Properties predicted by machine learning for known or invented materials (not first-principles results).

We ran ML-hybrid DFT (HSE06) on CaSn(SO4)2 (Amm2) and found that its refr. index is 1.7.
When Ag2MnCl6 (R-3) is calculated with ML-hybrid DFT (HSE06), the refr. index is 2.3.
When Mg7ZrGa14CuS31 (C2) is calculated with ML-hybrid DFT (HSE06), the refr. index is 2.3.
We ran ML-hybrid DFT (HSE06) on BaAl2CoRu2O8 (I-42m) and found that its refr. index is 2.3.
When WSc2O6 (C2/m) is calculated with ML-hybrid DFT (HSE06), the refr. index is 2.2.
We ran ML-hybrid DFT (HSE06) on CsP4F13 (I-4) and found that its refr. index is 1.40.
We ran ML-DFT (r2SCAN) on FrNa3Co2H12 (Fd-3m) and found that its refr. index is 1.9.
When ordered In0.25Sc0.75N (P1) is calculated with ML-hybrid DFT (HSE06), the refr. index is 2.7.
We ran ML-hybrid DFT (HSE06) on C7H8O2 (P21/c) and found that its refr. index is 1.62.
We ran ML-DFT (r2SCAN) on Sr3Al3SbSi2O14 (P321) and found that its refr. index is 1.7.
When HfGe4O10 (Pnnm) is calculated with ML-HSE06, on the structure from r2SCAN+U, of the electrons alone, at long wavelengths, the refr. index is 2.0.
When ZrTiHg2O5 (P-1) is calculated with ML-DFT (r2SCAN), the refr. index is 2.5.
We ran ML-PBE0, of the electrons alone, at long wavelengths on Zn2SF2 (P-3m1) and found that its refr. index is 1.9.
We ran ML-r2SCAN, of the electrons alone, at long wavelengths on Sr3SnO4 (R3m) and found that its refr. index is 2.1.
When InB5O8(OH)2 (C2) is calculated with ML-DFT (r2SCAN), the refr. index is 1.7.
When K3TaTe2Se2 (C2/m) is calculated with ML-r2SCAN and r2SCAN+rVV10, the refr. index is 2.1.